compound, method, remark, work of interfacial separation [J m⁻²]
AlB2-type ThNi2 (0001)/trigonal La2O3 (0001), ML-r2SCAN+rVV10, this method failed a lab check, 1.5
rock-salt HoS (100)/trigonal Si3N4 (10-10), ML-r2SCAN+rVV10, this method failed a lab check, 2.3
hexagonal Mo2GaC (0001)/tetragonal ScPO4 (100), ML-r2SCAN+rVV10, this method failed a lab check, 1.4
Pnma CuSbS2(001) on F-43m AlAs(100), ML-r2SCAN+rVV10, this method failed a lab check, 0.9
Pm-3n Nb3Pt(110) on I4/mmm Sm2O2Te(103), ML-r2SCAN+rVV10, this method failed a lab check, 2.1
cubic ScNiSb (110)/rhombohedral RbHoSe2 (10-14), ML-r2SCAN+rVV10, this method failed a lab check, 0.9
tetragonal Ga2AsP (112) [zincblende (110)]/orthorhombic MoO3 (100), ML-r2SCAN+rVV10, this method failed a lab check, 0.4
fcc Ni (111)/cubic SnTe (111), ML-r2SCAN+rVV10, this method failed a lab check, 1.6
cubic KCl (100)/cubic ErNiSb (110), ML-r2SCAN+rVV10, this method failed a lab check, 0.5
tetragonal MnIr (112)/ε-GaSe (0001), ML-r2SCAN+rVV10, this method failed a lab check, 1.0
"GaSe (0001) (P63/mmc)/tetragonal MgF2 (100), fit 2", ML-r2SCAN+rVV10, this method failed a lab check, 0.2
R-3 ZnPdF6(01-12) on P63/mmc SrAgP(0001), ML-r2SCAN+rVV10, this method failed a lab check, 2.8
P63/mmc Sr(10-10) on I41/amd HfSiO4(110), ML-r2SCAN+rVV10, this method failed a lab check, 1.0
"rock-salt KF (100)/monoclinic HfO2 (10-1), fit 2", ML-r2SCAN+rVV10, this method failed a lab check, 0.9
fcc Ni (111)/fcc Rh (100), ML-r2SCAN+rVV10, this method failed a lab check, 5.0
P63/mmc Ti3Al(0001) on P-3c1 Mg4Nb2O9(0001), ML-r2SCAN+rVV10, this method failed a lab check, 2.0